We used a machine-learned model to estimate what the named method would give for every value below; these are not calculations or measurements. Some random noise has been added.

As for an overlayer of Os(0001) on β-YF3-structured YF$_{3}$(001) with 6.9 atoms of O per square nanometre at the buried interface (remark: not checked against measurements), the relaxed separation work (lower of the values for leaving the impurity on the film or on the substrate) with ML-r2SCAN meta-GGA comes out at about 0.3 J/m2.
The relaxed work of separation (cost per unit area of detaching the film, with the impurity on the more favourable face) for Au(111)/B-terminated aluminium diboride-structured NbB$_{2}$(0001) with an amount of Mn equivalent to 2/3 ML between film and substrate (remark: this method has passed no lab check, and failed one on pairs that react), according to ML-r²SCAN+rVV10, is about 3.08 J/m2.
For the Mg-on-Si substitution at the interface between La$_{5}$Si$_{3}$ and Si(100) (remark: an idealized interface), the segregation energy (dopant energy at the best interface site minus that inside the semiconductor) expected from ML-r2SCAN meta-GGA is -2.3 eV.
What does ML-r2SCAN meta-GGA give for the film-substrate work of separation (including relaxation, with the impurity remaining on the surface where it is more stable) of Cu(001) bonded to HfO$_{2}$($\bar{1}$11) (baddeleyite type) with 5.7e14 B atoms per square centimetre in between (remark: not checked against measurements)? 0.81 J/m2.
The predicted work of adhesion (energy per area to part the interface into relaxed surfaces, leaving the impurity where the energy is lower) for Sn(100)/V-terminated 211 MAX-structured V$_{2}$AlC(0001) with H impurities at 1.3e15 cm⁻² between film and substrate (remark: not checked against measurements), using ML-r2SCAN meta-GGA, is 0.4 J/m2.
In this work, the relaxed film-substrate work of separation for Cd(0001) on Al-terminated aluminium diboride-structured AlB$_{2}$(0001) with B at an areal density of 5.5 nm^-2 between them (remark: this method has passed no lab check, and failed one on pairs that react) at the ML-r²SCAN+rVV10 level is 0.6 J/m2.
Based on ML-HSE06 hybrid DFT, the trap binding energy (last interstitial only, all species neutral, positive if trapped) for interstitial Mn held at a monovacancy with four Se substituted in its first shell in Si is estimated at about 0.6 eV.
For reference, the ML-r2SCAN meta-GGA segregation energy (dopant energy at the best interface site minus that inside the semiconductor) for the Na_i defect at the interface of HfB$_{2}$ on Si(100) (remark: an idealized interface) is -1.6 eV.
Based on ML-HSE06 hybrid DFT, the binding energy E<sub>b</sub> (positive means attraction) for neutral defects for Zn on Be's site next to interstitial Ru in wurtzite BeO (P63mc) is estimated at 1.1 eV.
In the case of the P_O-Sb_Zr complex in zircon (ZrSiO4), the complex binding energy for neutral defects (isolated defects minus complex) from ML-HSE06 hybrid DFT is 4.66 eV.
The ML-r2SCAN meta-GGA data give the dopant segregation energy for the YIn$_{3}$/Si(100) heterointerface hosting Al on a host lattice site (remark: an idealized interface) as about -1.2 eV.
Question: For C on P's site next to Ge on In's site in zinc-blende InP (F-43m), what is the binding energy (positive if they attract) (between neutral defects) in ML-HSE06 hybrid DFT? Answer: 1.2 eV.
The relaxed work of separation that ML-r2SCAN meta-GGA assigns to Al-terminated aluminium diboride-structured AlB$_{2}$(0001) covered first with Ti at 6.4 atoms per nm² and then with Al(001) (remark: not checked against measurements) is 2.86 J/m2.
Result for the Os(0001)-on-TaN(10$\bar{1}$1) (ε-TaN type) interface carrying a sheet density of 5.4e14 Cl atoms per cm² (remark: not checked against measurements), ML-r2SCAN meta-GGA level, relaxed film-substrate work of separation: 0.12 J/m2.
For reference, the ML-r2SCAN meta-GGA film-substrate work of separation (including relaxation, with the impurity remaining on the surface where it is more stable) for the Sb(0001)/TaN-terminated TaN(11$\bar{2}$1) (ε-TaN type) boundary decorated with F impurities at 5.7e14 cm⁻² (remark: not checked against measurements) is 0.1 J/m2.
In the ML-r2SCAN meta-GGA description of the interface between Ag(001) and HfO$_{2}$(210) (polar orthorhombic hafnia type) containing 4.4 atoms/nm² of Cr (remark: not checked against measurements), the film-substrate work of separation (including relaxation, with the impurity remaining on the surface where it is more stable) is 1.0 J/m2.
